{"compound": "SrCdMn(PO4)2", "space_group": "P-1", "method": "ML-r2SCAN+U", "energetic preference for ferromagnetism over the lowest-lying alternative ordering [meV per magnetic atom]": -3}
{"compound": "Cu4 N4 S1 Te1", "space_group": "P1", "method": "ML-r2SCAN+rVV10", "energetic preference for ferromagnetism over the lowest-lying alternative ordering [meV per magnetic atom]": -14}
{"compound": "Rb2NaGdH6", "space_group": "Fm-3m", "method": "ML-r2SCAN meta-GGA", "energetic preference for ferromagnetism over the lowest-lying alternative ordering [meV per magnetic atom]": -1}
{"compound": "Ag1 Co3 Ni24 O1 Rh3", "space_group": "P4/mmm", "method": "ML-r2SCAN meta-GGA", "energetic preference for ferromagnetism over the lowest-lying alternative ordering [meV per magnetic atom]": 25}
{"compound": "Sr2NiZn3Ge4", "space_group": "P-4m2", "method": "ML-r2SCAN meta-GGA", "energetic preference for ferromagnetism over the lowest-lying alternative ordering [meV per magnetic atom]": -2}
{"compound": "Co1 Fe2 Mn1 Sc4", "space_group": "R3m", "method": "ML-r2SCAN meta-GGA", "energetic preference for ferromagnetism over the lowest-lying alternative ordering [meV per magnetic atom]": -1}
{"compound": "Br4 Fe1 In1", "space_group": "P4/nnc", "method": "ML-r2SCANh", "energetic preference for ferromagnetism over the lowest-lying alternative ordering [meV per magnetic atom]": -20}
{"compound": "Ni2Pd6Se", "space_group": "C2/m", "method": "ML-r2SCAN meta-GGA", "energetic preference for ferromagnetism over the lowest-lying alternative ordering [meV per magnetic atom]": 2}
{"compound": "Cu3TaTe4", "space_group": "P3212", "method": "ML-r2SCAN+rVV10", "energetic preference for ferromagnetism over the lowest-lying alternative ordering [meV per magnetic atom]": -3}
{"compound": "Al4 O21 Re2 S3", "space_group": "Pc", "method": "ML-r2SCAN meta-GGA", "energetic preference for ferromagnetism over the lowest-lying alternative ordering [meV per magnetic atom]": -3}
{"compound": "As1 Fe14 Ti1", "space_group": "Pn-3", "method": "ML-r2SCAN meta-GGA", "energetic preference for ferromagnetism over the lowest-lying alternative ordering [meV per magnetic atom]": 87}
{"compound": "Cu6 Ru1", "space_group": "Pm-3", "method": "ML-r2SCAN meta-GGA", "energetic preference for ferromagnetism over the lowest-lying alternative ordering [meV per magnetic atom]": -3}
{"compound": "Ca4 Cu1 O5", "space_group": "C2/m", "method": "ML-r2SCAN+U", "energetic preference for ferromagnetism over the lowest-lying alternative ordering [meV per magnetic atom]": -5}
{"compound": "Mn3 Ti2 Zr3", "space_group": "P6_3/mcm", "method": "ML-r2SCAN meta-GGA", "energetic preference for ferromagnetism over the lowest-lying alternative ordering [meV per magnetic atom]": -10}
{"compound": "Bi1 Ce2 W1", "space_group": "P4/nmm", "method": "ML-r2SCAN+rVV10", "energetic preference for ferromagnetism over the lowest-lying alternative ordering [meV per magnetic atom]": 0}
{"compound": "Pr2Y3V5Se6O9", "space_group": "P63/mmc", "method": "ML-r2SCAN+U+rVV10", "remark": "4f moments left out", "energetic preference for ferromagnetism over the lowest-lying alternative ordering [meV per magnetic atom]": -10}